- V4ZnAl (space group Fd-3m): ML-DFT (r2SCAN) plasma frequency 2.30 eV
- Nb3P2 (space group Cmcm): ML-DFT (r2SCAN) plasma frequency 3.59 eV